Estimates for ideal, clean interfaces

| Crystal | Functional | Remark | Work of separation [J m-2] |
|---|---|---|---|
| I4/mcm Hf2Ge(101) on I4/mmm MoSi2(001) | estimated r2SCAN+rVV10 | - | 3.4 |
| ZrRh$_3$(100)/CuPN$_2$(101) | estimated r2SCAN+rVV10 | this method failed a lab check: work of separation | 3.5 |
| TmAu(111)/monoclinic molybdenum dioxide (10-1) | estimated r2SCAN+rVV10 | - | 2.6 |
| cubic gallium nitride (110)/lead sulfide (100) | estimated r2SCAN+rVV10 | - | 0.9 |
| P63/mmc CaIn2P2(10-10) on Fm-3m LiI(100) | estimated r2SCAN+rVV10 | - | 0.4 |
| disilicon dinitride oxide (010) (sinoite type)–zinc(0001) interface | estimated r2SCAN+rVV10 | this method failed its lab check | 1.2 |
| Fm-3m Co2FeAl(110) on I-42d AgGaS2(101) | estimated r2SCAN+rVV10 | this method failed a lab check: work of separation | 1.8 |
| ruthenium(0001)/lead selenide (100) | estimated r2SCAN+rVV10 | this method failed a lab check: work of separation | 2 |
| Fm-3m YN(100) on Cmc21 BaZnF4(010) | estimated r2SCAN+rVV10 | - | 0.6 |
| chromium aluminum carbide (10-10)/chromium antimonide (10-10) | estimated r2SCAN+rVV10 | - | 1.4 |
| germanium dioxide (101) (rutile structure)–CuZn(110) interface | estimated r2SCAN+rVV10 | this method failed a lab check: a work of adhesion's change between two substrates | 1.5 |
| LaPd$_3$(111)/hexagonal niobium nitride (10-11) | estimated r2SCAN+rVV10 | - | 2.8 |
| Fd-3m ZrMo2(100) on Pm-3m ScPt3(110) | estimated r2SCAN+rVV10 | - | 5.4 |
| TiAl-terminated Ti$_3$AlN(001) (antiperovskite type)–cerium(111) interface | estimated r2SCAN+rVV10 | this method has passed no lab check, and failed one on pairs that react | 2.5 |
| MgAu(100)/nickel disilicide (110) | estimated r2SCAN+rVV10 | - | 2 |
| nickel(100)/Mo$_3$Al$_2$C(100) | estimated r2SCAN+rVV10 | - | 4.7 |
| sodium(100)/lanthanum oxyfluoride (101) | estimated r2SCAN+rVV10 | this method failed a lab check: work of separation | 0.4 |
| manganese dioxide (100)/strontium sulfide (100) | estimated r2SCAN+rVV10 | - | 1 |
| Hf$_3$Si$_2$(111)/CsAgO(101) | estimated r2SCAN+rVV10 | this method failed a lab check: work of separation | 1.8 |
| Sb$_2$TeSe$_2$(0001)/hexagonal molybdenum ditelluride (0001) | estimated r2SCAN+rVV10 | - | 0.3 |
| P-3m1 CaMg2N2(10-11) on Cmc21 BaMgF4(010) | estimated r2SCAN+rVV10 | - | 0.6 |
| tetragonal molybdenum dioxide (001)/trigonal germanium dioxide (10-11) | estimated r2SCAN+rVV10 | this method failed a lab check: work of separation | 2.3 |
| V$_8$N(110)/LaNi$_2$(110) | estimated r2SCAN+rVV10 | - | 3.7 |
| nickel(II) sulfide (10-11)/tungsten mononitride (10-10) | estimated r2SCAN+rVV10 | - | 0.9 |
| TaNi$_3$(010)/OsAl$_2$(110) | estimated r2SCAN+rVV10 | this method failed a lab check: work of separation | 4.4 |
| molybdenum phosphide (10-10)/V$_3$S(100) | estimated r2SCAN+rVV10 | - | 3.6 |
| bcc tungsten(110)/Sc$_3$InN(110) | estimated r2SCAN+rVV10 | - | 2.8 |
| HfGeTe$_4$(010)/copper niobium selenide (110) | estimated r2SCAN+rVV10 | - | 0.4 |
| Mo$_3$Ga(110)/cubic copper(I) iodide (110) | estimated r2SCAN+rVV10 | this method failed a lab check: work of separation | 2 |
| dysprosium dihydride (110)/HfMo$_2$(100) | estimated r2SCAN+rVV10 | - | 2.9 |
| NbAu$_2$(10-10)/zinc selenide (111)A | estimated r2SCAN+rVV10 | this method failed a lab check: work of separation | 2.1 |
| dititanium nitride (110) (anti-rutile type)–osmium(0001) interface | estimated r2SCAN+rVV10 | this method has passed no lab check, and failed one on pairs that react | 4.2 |